Values estimated by a neural network for known or invented materials.

Q: What does ML-r²SCAN with HSE06 band edges give for F on O's site in ZnSc2O4 (Fd-3m) (remark: further charges may be stable)?
A: The ε(+/0) − E_v is 4.83 eV.

Task: estimate the ML-HSE06 + spin-orbit coupling result for In0.8125Ga0.1875As0.6875P0.3125/In0.125Al0.75Ga0.125As0.5625Sb0.4375 on InP(001) (remark: this method failed a lab check).
Answer: valence band discontinuity ΔE_v (positive if higher in In0.8125Ga0.1875As0.6875P0.3125) -0.14 eV